Estimates, from a fitted model

# ML-estimated Young's modulus [GPa]; ML-estimated thermal conductivity [W/(m K)]; ML-estimated bulk modulus B [gigapascals]; ML-estimated average atomic volume [Å³ per atom]; ML-estimated enthalpy of formation ΔH_f [eV per atom]
Nb-Li compound Nb0.28Li2.72 | 14.5, 25.7, 16.5, 20.6, 0.05
Ag2Se0.34S0.66 | 38.1, 0.288, 63, 19.54, -0.12
Ti5Ga0.7Ge2.3 | 200, 6.7, 128, 16.27, -0.65
Cr-Ga-Ti compound Cr2GaTi | 188, 13.8, 133, 13.93, -0.27
hafnium chloride (Hf2Cl) | 109, 7.4, 76, 21.6, -1.0
Y2Al15Ge2 | 96, 27.4, 76, 18.33, -0.26
Mg3Ga2N4 | 215, 8.9, 141, 11.67, -0.8
Ba0.42Ni4Sb8.6Si3.4 | 112, 15.1, 87, 21.0, -0.26
Hf0.14Nb0.86P2 | 264, 8.2, 170, 15.75, -0.79
Cd0.25Zn0.75TiNi2Sb2 | 128, 2.96, 101, 17.61, -0.49
Ge2Ru (P6_422, No. 181) | 223, 6.2, 169, 15.22, -0.27
cadmium magnesium oxide (Cd0.09Mg0.91O) | 260, 8.1, 155, 9.71, -2.9
Y-Fe-Rh compound YFeRh4 | 187, 15.8, 181, 16.06, -0.40
Pt2.84Rh1.16 | 229, 66, 269, 14.69, 0.02
Gd2SrFe2O7 | 186, 3.47, 160, 12.50, -2.9
Ta0.198P0.132Fe0.335Al0.335 | 269, 4.29, 195, 13.35, -0.51
titanium niobium carbide (Ti0.47Nb0.53C) | 505, 40.6, 273, 10.68, -0.9
SrErTe3O9 | 72, 1.18, 52, 15.78, -2.1
MoP2O | 183, 10.3, 136, 14.22, -1.0
Ti0.54Mo0.11Ta0.11V0.24C | 474, 16.5, 265, 10.15, -0.75
titanium niobium carbide (Ti0.17Nb0.83C) | 501, 40.4, 291, 10.88, -0.78
BeB2C2 | 371, 55, 196, 7.84, -0.18
erbium cobalt arsenide (Er0.57CoAs4.43) | 167, 4.12, 112, 17.92, -0.42
tantalum vanadium carbide (Ta0.16V0.84C) | 471, 25.5, 295, 9.56, -0.58
HfTi4AsC4 | 341, 19.0, 197, 12.06, -1.0
gadolinium tantalum titanium carbide (GdTaTiC3) | 336, 17.0, 202, 12.64, -0.75
Ta-Nb-W compound TaNbW | 205, 55, 237, 17.39, -0.05
NaCoAsO4 | 76, 2.81, 64, 13.01, -1.7
zinc titanium nickel arsenide (ZnTiNi2As2) | 142, 2.41, 122, 14.55, -0.58
Al0.8Co6.32W0.704N0.176 | 252, 13.5, 211, 11.46, -0.10
Ba3Ge2S7 (P4_2/mnm, No. 136) | 41.2, 1.09, 34.8, 27.2, -1.6
magnesium iron boride (Mg0.99Fe0.01B2) | 275, 102, 148, 9.61, -0.23